Predictions of a model fitted to DFT for materials that may not exist (not calculations).

At the ML-r2SCAN meta-GGA level, the Ru2Si/AlN(000-1) interface shows an interface energy E_int of 2.33 J/m².
At the ML-r2SCAN meta-GGA level, a monoclinic SbTi5N6(131) slab (C2/m, #12) shows a surface energy γ of 0.83 J/m².
According to ML-r2SCAN with HSE06 band edges, the point defect W_{i} in tetragonal BaWO4 (I41/a, #88) (in the growth limit that most favours this defect) (remark: further charges may be stable) has an E_form (EF at midgap) of 3.23 eV.
At the ML-r2SCAN meta-GGA level, the Ga_Pd + Pd_Ga antisite pair in orthorhombic YPdGa3 (Cmcm, #63) (charge: 0) shows a ΔE for site exchange of a nearby atom pair of 0.58 eV.